Neural-network predictions for possibly hypothetical materials (not calculations)

formula, space group, method, bare plasma frequency ωpl [eV]
monoclinic ruthenium iridium oxide RuIrO3, "Pm, No. 6", ML-r2SCAN, 3.13